1. junction between Mg₀.₅Hg₀.₅Se and In₀.₄₃₇₅Al₀.₃₇₅Ga₀.₁₈₇₅As₀.₇₅Sb₀.₂₅, coherently strained to (001)-oriented GaAs₀.₃₇₅Sb₀.₆₂₅: ML-HSE06 + SOC predicted Eg(Hg₀.₅Mg₀.₅Se) 1.37 eV
2. junction between MgTe and Mg₀.₄₃₇₅Cd₀.₅₆₂₅Te, coherently strained to (110)-oriented MgTe: ML-HSE06 + SOC predicted Eg(MgTe) 2.98 eV
3. Hf₂Zn₃Pd₃ (P4̄m2): ML-r2SCAN vl 4.19 km/s
4. orthorhombic ScSi(001)/rhombohedral ZnSnF₆(011̄2) junction: ML-r2SCAN+rVV10 potential step due to the interface dipole -2.03 eV
5. CdZnTeSe (R3m): ML-r2SCAN+rVV10 and r2SCAN maximum longitudinal piezoelectric coefficient d33* 1.8 pC/N
6. La₃Al₇FeCu₅ (I4/mmm): ML-r2SCAN C33 130 GPa
7. C12H8Hg2Br4N6 (P-1), (101) surface, from the bulk band edges: ML-HSE06 CBM depth below vacuum 4.54 eV
8. BeHf₆N₄ (Cmcm): ML-r2SCAN density of states at the Fermi level 0.326 per eV per atom
9. Be₂Sn₂AsSb₃ (C2): ML-r2SCAN+rVV10 and r2SCAN electron polaron stabilization energy 0 meV
10. Mg₂Be₃Zn₅Te₃Se₅O₂ (I2₁2₁2₁): ML-r2SCAN+rVV10 cell volume per atom 19.9 Å3/atom
11. NbV₃Si₆Sn₂Mo₈ (P4/mmm): ML-r2SCAN magnon band width 180 meV
12. Cs₃Ce₃ThTe₈ (R3̄m): ML-r2SCAN+rVV10 largest atomic magnetic moment 1.00 μB
13. TaMoPt₆ (Pmm2): ML-r2SCAN interband contribution to ε2 at 3 eV 28.6
14. Sr₂Co₂Ge₂N (C2/m): ML-r2SCAN maximum integrated spin magnetization within an atomic sphere 1.21 μB
15. Y5Rh (Cmmm): ML-r2SCAN DOS(EF) (with SOC) 0.91 per eV per atom
16. Cs₂KAlHg₂F₁₀ (P31m): ML-r2SCAN predicted hydrostatic deformation potential of the lowest direct gap (dE/d ln V) -0.54 eV
17. Ta4Zn5 (C2/m): ML-r2SCAN interband contribution to ε2 at 1 eV 34.2
18. Sb₂TeSCl₂ (P4/m), evaluated at temperature T = 300 K: ML-r2SCAN+rVV10 median heat-carrier lifetime 5.5 ps
19. Nb₂NiLa (P4/mmm): ML-r2SCAN ωp,min 3.48 eV
20. Rh4In2O9 (P-3c1), at 300 K: ML-r2SCAN phonon thermal diffusivity 6.5 mm²/s
21. SrSn₃Te₄ (P4/mmm): ML-r2SCAN + SOC SOC-corrected r2SCAN band gap 0.11 eV
22. Mo₅AlSb₃ (P6₃/mcm): ML-r2SCAN interband contribution to ε2 at 1.5 eV 27.0
23. Y₃Au₂Al (P4/mmm): ML-r2SCAN unscreened Drude plasma energy 3.97 eV
24. VTaC₃ (Cmcm): ML-r2SCAN interband contribution to ε2 at 1.25 eV 26.8